Estimates, from a fitted model

For each compound: ML-estimated band gap [eV]; ML-estimated Debye temperature θ_D [kelvin]; ML-estimated Young's modulus [GPa]; ML-estimated room-temperature thermal conductivity [W/mK]; ML-estimated modulus of compression [GPa]
CsScRh$_6$S$_{11}$ 0.84, 315, 108, 2.98, 90
Si$_{0.4}$C$_{0.6}$ 2.88, 1175, 478, 320, 242
MnOsO$_3$ 0.81, 409, 181, 5.6, 188
Cd$_{0.96}$In$_{0.04}$Se 1.82, 182, 41.3, 4.40, 52
Ag$_2$Ga$_2$GeS$_{5.7}$O$_{0.3}$ 2.69, 250, 54, 0.62, 47.8
Zn$_{0.95}$Cd$_{0.05}$O 3.07, 413, 112, 17.1, 138
Sn$_{0.65}$Ca$_{0.35}$Se 1.03, 232, 64, 0.94, 49.7
C2/c SrHf$_{0.8}$Zr$_{0.2}$GeO$_5$ 5.01, 406, 136, 2.14, 107
AlGaP$_2$S$_6$ 2.83, 244, 32.9, 1.95, 23.2
HoS$_{0.99}$O$_{0.01}$Br 3.61, 187, 41.4, 2.07, 26.5
RuSi$_{0.3}$Ge$_{0.7}$ 0.20, 402, 228, 5.3, 187
GaSb$_{0.99}$N$_{0.01}$ 0.59, 269, 81, 16.9, 57
EuB(SbO$_4$)$_2$ 3.00, 418, 151, 5.2, 127
MgAg$_2$GeTe$_4$ 1.06, 170, 37.4, 0.77, 39.1
Pb$_{0.85}$Sn$_{0.15}$TiO$_3$ 3.44, 318, 110, 2.20, 73
CaIn$_2$Se$_4$ 2.16, 200, 44.8, 1.15, 36.7